Within ML-HSE06+SOC, the InAs–Hg₀.₆₈₇₅Zn₀.₃₁₂₅S₀.₇₅Se₀.₂₅ heterointerface on a (001) Zn₀.₇₅Cd₀.₂₅Se substrate (remark: this method failed a lab check) is found to have a valence band offset of InAs with respect to Hg₀.₆₈₇₅Zn₀.₃₁₂₅S₀.₇₅Se₀.₂₅ of 0.86 eV.
the Ga₀.₆₂₅In₀.₃₇₅As–Al₀.₇₅Ga₀.₂₅As₀.₆₈₇₅Sb₀.₃₁₂₅ heterointerface on a (001) CdS substrate was studied in ML-HSE06+SOC (remark: this method failed a lab check), where its valence band offset of In₀.₃₇₅Ga₀.₆₂₅As with respect to Al₀.₇₅Ga₀.₂₅As₀.₆₈₇₅Sb₀.₃₁₂₅ equals 0.04 eV.
the GaSb₀.₇₅As₀.₂₅–Al₀.₆₈₇₅In₀.₃₁₂₅As heterointerface on a (001) InP substrate was studied in ML-HSE06+SOC (remark: this method failed a lab check), where its valence band offset of GaAs₀.₂₅Sb₀.₇₅ with respect to In₀.₃₁₂₅Al₀.₆₈₇₅As equals 0.95 eV.
Within ML-HSE06+SOC, the In₀.₁₂₅Ga₀.₈₇₅As₀.₁₂₅Sb₀.₈₇₅–Ga₀.₃₇₅In₀.₆₂₅As heterointerface on a (001) InP substrate (remark: this method failed a lab check) is found to have a valence band offset of In₀.₁₂₅Ga₀.₈₇₅As₀.₁₂₅Sb₀.₈₇₅ with respect to In₀.₆₂₅Ga₀.₃₇₅As of 0.77 eV.